Estimates, from a fitted model

# ML-estimated bandgap [electron volts]; ML-estimated Debye temperature [K]
orthorhombic Sb₃TlSe₅ [No. 62] 1.02 160
Rb₂AgIrF₆ 3.21 210
ZnFeW3O8 1.24 390
In₁.₉Ag₀.₁₁S₂.₈₉ 2.08 240
F₃O₆Pr₃W 3.65 360
K3H2OsO6 1.27 250
Al0.03Cd0.97Sb0.1Te0.9 1.30 160
C₄H₈As₅Br 2.45 190
RbCd₄Ga₃.₅Al₁.₅Se₁₂ 2.41 200
AgKPdS₃ 1.49 190
Sr₂Ni₀.₅₈Zn₀.₄₂TeO₆ 3.80 390
Ag₄GeO₀.₈S₃.₂ 1.85 170
Pb₀.₉Sr₀.₁Se 0.43 170
CeTi0.2V0.8O4 [I41/amd] 1.87 400
Eu₂B(PO₄)₃ 3.44 460
PbZr₀.₈Ti₀.₂O₃ 3.70 330
Cu0.5GePb1.75S3.95Se0.05 1.55 210
LaIr₄In₂Ge₄ 0.21 280
CrCuO3 [P-1] 0.56 510
hexagonal Na₆HgS₄ [No. 186] 2.72 260
BaLi2GePdS5 2.10 280
Mg₂Sm₃Nb₃O₁₄ 3.96 470
Rb₃AlAs₂ 1.25 160
Dy4Ge0.98Sr0.02Se4O4 1.63 280
AgGaSiO₄ 4.04 330
Na₀.₄₂₅K₀.₀₇₅GePb₁.₇₅S₄ 2.08 190
LiSbSeS 1.04 220
TlAl0.93Ga0.07Te2 1.27 150
Mg₀.₉Zn₀.₁S 4.75 500
Rb₀.₆₁Cs₀.₃₉PbI₃ 1.96 100
CoFe₇O₁₂ 1.99 560
GeSnSb₂Te₄.₅Se₀.₅ 0.49 180